Learned estimates of DFT results (not first-principles results)

TaRuZn(311) surface (space group Pmma) / ML-BEEF-vdW, on RPBE's structures / H adsorption energy (BEEF-vdW): -0.67 eV
Au2Pt(131) surface (space group Cmcm) / an ML model of the study of adsorption in HSE06+D4 (starting from r²SCAN's structures) / CO adsorption energy (HSE06+D4): -1.88 eV
Nb6AsSeS6(0001) surface (space group P-6) / ML-r2SCAN / adsorption energy E_ads of H at the r2SCAN level: -0.80 eV
In7Si(210) surface (space group Fm-3m) / ML-RPBE / RPBE-calculated hydrogen adsorption energy ΔE_H*: 0.29 eV